Approximate values: calculated results with some random noise added.

Q: What is the approximate r²SCAN (VASP, relaxed) segregation energy relative to the bulk for In for Si in plane 4 (site 1, with 2 Ge and 2 Si as neighbours) at a contact of amorphous Ti0.50(Si,Ge)0.50 on Si0.5Ge0.5, wide sample 7? A: about -0.5 eV.
With exchange and correlation described by approximate r²SCAN (VASP, relaxed), the segregation energy relative to the bulk for the B-for-Si substitution in layer 2 of a-Ti0.50Si0.50/Si interface sample 15 (site 4, NN: 1 Ti + 4 Si) is -0.24 eV.
If approximate r²SCAN (VASP, relaxed, spin orbit: False) is used for the Sb-doped a-Ti0.50(Si,Ge)0.50/Si0.5Ge0.5 contact (sample 13, dopant on Ge site 3 in plane 2, next to 1 Ti, 3 Ge and 1 Si), the resulting segregation energy relative to the bulk is about -1.04 eV.
The approximate r²SCAN (Ansatz, unrelaxed) value of the segregation energy relative to the bulk for As for Si in plane 2 (site 1, with 4 Si as neighbours) at a contact of amorphous Ti0.50Si0.50 on Si, sample 21 is -0.56 eV.
In the approximate r²SCAN (VASP, relaxed, spin orbit: False) description of B substituting for Si in plane 2 (site 2, 4 Si neighbors) at the a-Hf0.50Si0.50/Si interface, sample 1, the segregation energy relative to the bulk is about -0.44 eV.
According to approximate r²SCAN (VASP, relaxed, spin orbit: False), the segregation energy relative to the bulk for In substituting for Si in plane 3 (site 1, 4 Si neighbors) at the a-Ni0.50Si0.50/Si interface, sample 3 equals 0.06 eV.
The value we adopt for the approximate r²SCAN (Ansatz, unrelaxed, k points: 4, spin orbit: False) segregation energy relative to the bulk of sample 4 of the Si/amorphous Hf0.50Si0.50 junction with Si replaced by B at site 1 of the film (neighbour shell of 3 Hf and 3 Si) is about -0.90 eV.
Applied to As substituting for Si in atomic plane 4 of the interface between amorphous Ti0.50(Si,Ge)0.50 and Si0.5Ge0.5 (site 2, coordinated by 1 Ge and 3 Si, sample 9), approximate r²SCAN (VASP, relaxed, k points: 4) gives the segregation energy relative to the bulk as -0.24 eV.
The approximate r²SCAN (VASP, relaxed) number for the segregation energy relative to the bulk of P substituting for Si in plane 4 (site 1, 4 Si neighbors) at the a-Co0.50Si0.50/Si interface, sample 2 is -0.89 eV.
The value we adopt for the approximate r²SCAN (VASP, relaxed) segregation energy relative to the bulk of substitutional B on Ge site 3 of plane 2, with 2 Ge and 2 Si nearest neighbors, in sample 1 of an amorphous Ti0.62(Si,Ge)0.38 contact to Si0.5Ge0.5 is about 0.4 eV.
[approximate HSE06+SOC] The segregation energy relative to the bulk for Sb_Ge at film site 4 of the a-Ti0.50(Si,Ge)0.50/Si0.5Ge0.5 contact (wide sample 8, neighbors: 1 Ti, 3 Ge, 1 Si) is about -1.68 eV.
